Surrogate-model predictions

| compound | functional | work of separation [J/m²] |
|---|---|---|
| Fm-3m Rh(111) covered by P-3m1 SiTe<sub>2</sub>(0001) | surrogate r2SCAN+rVV10 | 2.2 |